ML estimates for possibly hypothetical materials (not first-principles results):

With ML-r2SCAN, we obtain for the (211) surface of GePdSi₂Sr (No. 107) a surface energy σ of 0.9 J/m2.
Calculations on amorphous Fe46Cu36B10Ta8 with ML-r2SCAN (remark: a learned potential made the glass) yield a mass density (ρ) of 9.1 g/cm^3.
With ML-r2SCAN+rVV10, we obtain for ErI₄LiO₁₂ (No. 2) a bulk elastic modulus of 42 GPa.
Calculations on Zn4GeB (P4/mcc) with ML-r2SCAN yield a plasma frequency of 6.5 eV.
With ML-r2SCAN, we obtain for Al₇MgSr₂ (No. 115) a modulus of rigidity (G) of 37 GPa.
With ML-r2SCAN, we obtain for YHf2ZrZn4 (P4/mmm) a bulk elastic modulus of 105 GPa.
Calculations on Ba₃Nb₂S₉ (No. 14) with ML-HSE06 yield an estimated E_gap of 2.1 eV.
With ML-r2SCAN, we obtain for BaCaZr10P12 (P63/mmc) a bulk elastic modulus of 110 GPa.
Calculations on C13H13FO4S (P-1) with ML-HSE06 yield an estimated E_gap of 4.4 eV.
With ML-r2SCAN, we obtain for Ca₇MgN₁₆Si₈ (No. 1) a conduction-band effective mass of 1.4 m0.
With ML-r2SCAN, we obtain for the (101̄0) surface of Ca₂O₁₂SrY₆ (No. 174) an ionization potential of 5.3 eV.
Calculations on an isolated Se impurity in bcc Cr with ML-r2SCAN yield an enthalpy of dissolution of the solute from its elemental form of 1.6 eV.
Calculations on the Ac–Lu exchange defect in AcLuS₃ (No. 62) (charge: 0) with ML-r2SCAN+rVV10 yield a total energy change on exchanging the positions of two nearby atoms of 2.1 eV.
Calculations on rock salt-type NbC(001) covered by Cu₃Au(111) with ML-r2SCAN+rVV10 (remark: this method failed a lab check) yield a separation work of 2.2 J/m2.
Calculations on the (151) surface of Al₃CuY₂ (No. 65) with ML-r2SCAN yield a surface energy σ of 1.3 J/m2.
Calculations on FeNO₂Zn₂ (No. 36) with ML-r2SCANh yield a high-frequency relative permittivity of 5.2.